Machine-learning estimates, not calculations

estimated HSE06 predicts that the F-on-As substitution immediately neighbouring the Re_Ga substitutional defect in zinc-blende GaAs in F-43m (remark: shallow levels aren't counted) has a location of ε(0/-1) above the valence band edge of 1.2 eV.

ML-estimated HSE06 predicts that Ta on the Al sublattice next to the Ag_Al substitutional defect in w-AlN (remark: shallow levels aren't counted) has a transition level above valence band (+2/+1) of 0.28 eV.

surrogate HSE06 gives substitutional Ni on the Zn site in the first coordination shell of one Cr atom in an interstitial position in zinc-blende ZnTe (remark: shallow levels aren't counted) a transition level above valence band (+1/0) of 0.75 eV.

ML-HSE06 gives a complex of S replacing an O atom and a C interstitial in low quartz (SiO2) (remark: shallow levels aren't counted) an energy of the +1/0 transition above the valence band top of 3.32 eV.

ML-HSE06 gives the O-on-C substitution directly beside N at a site normally held by C in diamond (remark: shallow levels aren't counted) a (+1/0) level measured from the valence band maximum of 2.21 eV.

estimated HSE06 gives one K atom in place of a host Si atom and the N_O substitutional defect side by side in hafnon, HfSiO4 (remark: shallow levels aren't counted) a transition level above valence band (+4/+3) of 1.26 eV.

ML-predicted HSE06 gives the Mg_Hf-Se_O pair in Hf0.5Zr0.5O2 in hafnia's polar orthorhombic form, with Hf and Zr in alternate (001) planes (remark: shallow levels aren't counted) a 0/-2 level relative to the VBM of 2.4 eV.

ML-estimated HSE06 gives sodium on the indium site beside a nitrogen atom occupying a phosphorus site in zinc-blende InP in F-43m (remark: shallow levels aren't counted) a ε(-1/-2) above the valence band maximum of 0.4 eV.

surrogate HSE06 predicts that a pair made of potassium incorporated on the carbon sublattice and the vanadium interstitial in 4H-silicon carbide in P6₃mc, no. 186 (remark: shallow levels aren't counted) has a (+2/+1) defect level above the top of the valence band of 1 eV.

ML-estimated HSE06 predicts that gallium in place of one zinc atom next to a sodium atom occupying a gallium site in crystalline InGaZnO4, with Ga and Zn ordered in rows (remark: shallow levels aren't counted) has a ε(+1/0) above the valence band maximum of 0.4 eV.

estimated HSE06 gives Na on Hf's site next to Y on Hf's site in monoclinic HfO2 (remark: shallow levels aren't counted) a transition level for -1/-2 relative to the VBM of 1.17 eV.

estimated HSE06 predicts that La on Ga's site next to W on Ga's site in alpha-GaN (remark: shallow levels aren't counted) has a ε(+3/+2) above the valence band maximum of 1.26 eV.

ML-estimated HSE06 predicts that the Mg_Cu substitutional defect immediately neighbouring the P-on-O substitution in cuprite (Cu2O) (remark: shallow levels aren't counted) has a +1/0 thermodynamic level (from VBM) of 0.14 eV.

surrogate HSE06 gives S replacing a F atom paired with a Cu interstitial in fluorite CaF2 (remark: shallow levels aren't counted) a transition level for +4/+3 relative to the VBM of 1.7 eV.

ML-HSE06 predicts that a nearest-neighbor pair of Ta substituting for Mo and Sb substituting for Mo in bulk 2H-MoS2 (remark: shallow levels aren't counted) has a -1/-2 level, VBM-referenced of 0.3 eV.

ML-HSE06 predicts that an empty Y lattice site as a nearest neighbour of Mn at an interstitial site in cubic Y2O3 in Ia-3 (remark: shallow levels aren't counted) has a location of ε(-2/-3) above the valence band edge of 5.13 eV.